Machine-learning estimates, not calculations

Crystal & Method & Remark & Work per unit area to separate the interface into two free surfaces [J m-2] \\
\hline
Pm-3m RuAl(110) on F-43m CdSe(100) & ML-estimated r2SCAN+rVV10 & this method failed a lab check: work of separation & 1.78 \\